Estimated by a model fitted to DFT

formula & space group & case & method & migration barrier [eV] \\
\hline
GaAs & F-43m & I migration by the interstitial mechanism, zinc-blende, charge +1 & estimated r²SCAN & 1.14 \\
4H-silicon carbide & - & migration of the tantalum interstitial, +4 charge state & surrogate HSE06 & 2.14 \\
ZnTe & F-43m & S migration by the interstitial mechanism, zinc-blende, charge +1 & surrogate r²SCAN & 0.59 \\
AlN (aluminum nitride) & - & migration of the $\mathrm{P_{N}}$–$\mathrm{V_{N}}$ pair, +3 charge state & surrogate r²SCAN & 3.39 \\
fluorite-type calcium fluoride & - & migration of the $\mathrm{Cu_{Ca}}$–$\mathrm{V_{Ca}}$ pair, -2 charge state & estimated r²SCAN & 1.86 \\
diamond-cubic carbon & - & migration of the copper interstitial, +2 charge state & ML-r²SCAN & 0.69 \\
orthorhombic disilicon dinitride oxide & - & migration of the iron interstitial, +3 charge state & ML-predicted r²SCAN & 0.76 \\
WS2 & P63/mmc & Ta migration by the interstitial mechanism, bulk 2H, charge +2 & ML-estimated r²SCAN & 1.4 \\
zinc-blende boron nitride & - & migration of the chromium interstitial, +2 charge state & surrogate r²SCAN & 2.4 \\
ZnO (zinc(II) oxide) & - & migration of the hydrogen interstitial, -1 charge state & ML-predicted r²SCAN & 1.17 \\
CdTe (cadmium telluride) & - & migration of the vanadium interstitial, +3 charge state & ML-r²SCAN & 1.04 \\
AlAs (aluminum arsenide) & - & migration of the tantalum interstitial, neutral & ML-r²SCAN & 1.89 \\